Surrogate-model predictions

crystal; method; remark; work of separation [J/m²]
film of PdHg(101) on Nb5B6(010); ML-r2SCAN+rVV10; -; 3.3
film of TaMoN(001) on DyNiSb(100); ML-r2SCAN+rVV10; this method failed a lab check: work of separation; 2